- ZrCoSi: ML-estimated electrical resistivity ρ ~ 225 μΩ cm